Machine-learning estimates for real and hypothetical materials:

V3Ni2Pd3 [Pmmm] by ML-r²SCAN → (ρλ)_max (worst transport axis) 19.4 ×10⁻¹⁶ Ω m²
ZnO(0001)–WSi2 interface by ML-r²SCAN with HSE06 band edges (remark: this method failed a lab check) → Schottky barrier height for holes 2.98 eV
La2PtCu2 [C2/m] by ML-r²SCAN → wavelength of the dip in R(λ) 480 nm
MnCo5 [P-62m] by ML-r²SCAN → Fermi-surface rms average of vF 4.17 ×10⁵ m/s
Sm2ZnIr2 [C2/c] by ML-r²SCAN (remark: 4f moments left out) → transport spin polarization 3 %
Ca2PbAuN [P4/mmm] by ML-r²SCAN → imaginary dielectric function ε2 (interband only) at 0.75 eV 16.9
CuAsN2 [I-42d] by ML-r²SCAN → hydrostatic charge coefficient dh (absolute value) 0.00 pC/N
YZn6Co4Pt2 [P42/m] by ML-r²SCAN → universal anisotropy index A^U 1.54
Ba2SnO3 [P-1] by ML-HSE06 → predicted lowest direct energy gap with spin–orbit effects 2.88 eV
Gd2CoIn8 [P4/mmm] by ML-r²SCAN → absorptance averaged over the solar spectrum in the opaque limit 35.0 %
Ce3BiS6 [R-3] by ML-r²SCAN+rVV10 shifted to the HSE06 gap → refractive index at a wavelength of 589 nm 2.55
K2ZnSi3O8 [C2/c] by ML-r²SCAN → zero-point energy 83 meV atom⁻¹
Pd2SiO6 [I41md] by ML-r²SCAN+rVV10 → θD 647 K
K2ZnP2O7 [P42/mnm] by ML-r²SCAN → energy difference between the first and second conduction bands 0.79 eV
NaInW2O8 [P2/c], V_In center, defect formation energy minimized over growth conditions by ML-r²SCAN with HSE06 band edges (remark: further charges may be stable) → E_form at the VBM (q = +1) 4.03 eV
C20H16F2 [I41/acd] by ML-r²SCAN+rVV10 shifted to the HSE06 gap → static index of refraction (electronic only) 1.76